Rough figures, taken from calculations and perturbed at random

beta-N4Si3, Al-B pair (Al_Si–B_Si)
functional: approximate DFT-HSE06
binding energy (positive if they attract) (between neutral defects): 0.79 eV

4H-CSi, B-vacancy pair (B_Si–V_C)
functional: approximate DFT-HSE06
binding energy (positive if they attract) (B_Si(-1) + v_C(+2) → B_Si–v_C(+1)): 2.44 eV

zinc-blende BN, Mg-Mg pair (Mg_B–Mg_B)
functional: approximate DFT-HSE06
binding energy (positive if they attract) (Mg_B(-1) + Mg_B(-1) → Mg_B–Mg_B(-2)): -0.61 eV

wurtzite ZnO (P63mc), Cl on O's site next to Si on Zn's site
functional: approximate DFT-HSE06
binding energy (positive if they attract) (between neutral defects): -1.89 eV

theta-Al2O3, oxygen divacancy (V_O–V_O)
functional: approximate DFT-HSE06
remark: v_O–v_O(+4) has rearranged away from the named sites; v_O–v_O(+4) may not be converged
binding energy (positive if they attract) (Fermi level at the valence band's top): -0.95 eV

diamond cubic Si, Al-H pair (Al_Si–H_i)
functional: approximate DFT-HSE06
binding energy (positive if they attract) (between neutral defects): 2.1 eV

HfZrO4 (Pc), Si on Hf's site next to a vacancy of Zr, an ordered alloy
functional: approximate DFT-HSE06
remark: Si_Hf–v_Zr(0) can rearrange into a lower defect; the host may rearrange around Si_Hf–v_Zr(0); Si_Hf–v_Zr can rearrange into a lower defect; v_Zr(0) can rearrange into a lower defect; the host may rearrange around v_Zr(0); v_Zr can rearrange into a lower defect
binding energy (positive if they attract) (between neutral defects): 0.69 eV

beta-Ga2O3, Mg-H pair (Mg_Ga–H_i)
functional: approximate DFT-HSE06
binding energy (positive if they attract) (between neutral defects): 3.72 eV